Machine-learning estimates, not calculations

compound  case  theory  binding energy of the neutral pair [eV]
monoclinic HfO2  niobium atom occupying a hafnium site paired with a copper atom at an interstitial site  ML-predicted HSE06  1.23